Within ML-r2SCAN, tetragonal Sr₂Ga₂Co₃Si₂Pt₅ (space group I4̄2d) is found to have an imaginary part of the dielectric constant at a wavelength of 633 nm of 19.3.
Within ML-r2SCAN, tetragonal Hf₂Ru₅B₄ (space group I4mm) is found to have an imaginary part of the dielectric constant at a wavelength of 633 nm of 25.1.